Surrogate-model predictions

With estimated HSE06, we obtain for Al_int in the +3 charge state in Cu2O (cuprite) a migration barrier of 0.73 eV.
With ML-r2SCAN, we obtain for Zn_i carrying total charge 0 in β-Si3N4 a diffusion barrier of 0.14 eV.
With ML-predicted r2SCAN, we obtain for Mn on interstitial sites [+3] in zinc-blende GaAs an energy barrier for diffusion (excluding formation) of 0.85 eV.
Calculations on W_Ni with a neighbouring V_Ni in NiSi2 (fluorite-type) with ML-predicted r2SCAN yield a rate-limiting migration barrier of 3.46 eV.
Calculations on As interstitial with charge +1 in HfSiO4 (zircon-type) with estimated HSE06 yield an activation energy for migration of 0.76 eV.
With ML-predicted r2SCAN, we obtain for mobile interstitial Hf in charge state +4 in silicon a migration barrier of 1.7 eV.
Calculations on I(Si) diffusing via V(Si) carrying total charge -1 in SiC (P63mc) (4H) with ML-predicted r2SCAN yield an energy barrier for diffusion (excluding formation) of 4.76 eV.
Calculations on substitutional Y on the Hf sublattice diffusing with a Hf vacancy, q = -5 in polar orthorhombic HfO2 with estimated r2SCAN yield a long-range migration barrier of 2.91 eV.
Calculations on Zr atom at an interstitial site carrying total charge +2 in wurtzite GaN with estimated r2SCAN yield a kinetic barrier to long-range diffusion of 1.8 eV.
With ML-predicted r2SCAN, we obtain for substitutional Zn on the Si sublattice diffusing with a Si vacancy in NiSi (orthorhombic) a migration energy of 1.78 eV.
Calculations on migration of interstitial Nb in SnO2 (P42/mnm) (rutile, charge +5) with surrogate r2SCAN yield an energy barrier for diffusion (excluding formation) of 1.13 eV.
With ML-HSE06, we obtain for interstitial arsenic diffusion in AlN (P63mc) (wurtzite, charge 0) a kinetic barrier to long-range diffusion of 1.26 eV.
Calculations on interstitially diffusing Ni in charge state +1 in SiGe (ordered zinc-blende) with surrogate r2SCAN yield an energy barrier for diffusion (excluding formation) of 0.31 eV.
With ML-r2SCAN, we obtain for diffusing Si interstitials with charge +4 in CdTe (zinc-blende) a migration barrier of 1.3 eV.
With ML-estimated r2SCAN, we obtain for P_Co + V_Co complex in hcp Co a hopping barrier for long-range diffusion of 0.86 eV.
Calculations on C in interstitial configuration, q = +4 in SnO (P4/nmm) (tetragonal) with ML-r2SCAN yield a migration barrier of 1.1 eV.
Calculations on the Ru interstitial in the +4 charge state in ZnO (wurtzite) with ML-predicted r2SCAN yield a rate-limiting migration barrier of 1.42 eV.
Calculations on the interstitial Sb atom [+3] in zinc-blende BAs with ML-HSE06 yield a migration barrier of 2.71 eV.
With ML-HSE06, we obtain for the Au interstitial, q = 0 in bulk hexagonal BN a migration enthalpy of 0.25 eV.
With estimated HSE06, we obtain for the +1 state of the interstitial Mn atom in zinc-blende GaSb a diffusion barrier of 0.48 eV.
With ML-estimated HSE06, we obtain for the interstitial Ag atom [+2] in α-quartz SiO2 an energy barrier for diffusion (excluding formation) of 0.16 eV.
With ML-estimated r2SCAN, we obtain for interstitial Bi atoms, q = +1 in Ge (Fd-3m) (diamond-cubic) a migration enthalpy of 1.19 eV.
Calculations on P migration by the interstitial mechanism in AlAs (F-43m) (zinc-blende, charge +1) with ML-predicted HSE06 yield a kinetic barrier to long-range diffusion of 0.89 eV.
With ML-estimated r2SCAN, we obtain for substitutional Mn on the Ga sublattice diffusing with a Ga vacancy with charge -3 in GaP (F-43m) (zinc-blende) a migration enthalpy of 2.04 eV.
With estimated r2SCAN, we obtain for the Cl_N-V_N pair in ZrN (rock-salt) a migration barrier of 3.6 eV.
With ML-r2SCAN, we obtain for vacancy-assisted Zn on C sites (with V_C) in the +2 charge state in C (Fd-3m) (diamond-cubic) an activation energy for migration of 7.35 eV.
Calculations on the As_Te-V_Te pair [+2] in zinc-blende ZnTe with surrogate HSE06 yield a hopping barrier for long-range diffusion of 1.38 eV.
Calculations on vacancy-assisted Mn on Y sites (with V_Y), q = -4 in bixbyite Y2O3 with ML-estimated HSE06 yield a kinetic barrier to long-range diffusion of 2.3 eV.
Calculations on interstitially diffusing F in Nb (Im-3m) (bcc) with ML-estimated r2SCAN yield a migration barrier of 0.74 eV.
Calculations on Ta_int with charge +2 in HfZrO4 (ordered ferroelectric) with estimated r2SCAN yield a migration energy of 2.41 eV.
With ML-predicted HSE06, we obtain for Hf migration by the interstitial mechanism in YF3 (Pnma) (orthorhombic, charge +2) a migration barrier of 1.8 eV.
With ML-predicted HSE06, we obtain for Mo_Zr with a neighbouring V_Zr carrying total charge -2 in ZrO2 (tetragonal) a migration enthalpy of 3.44 eV.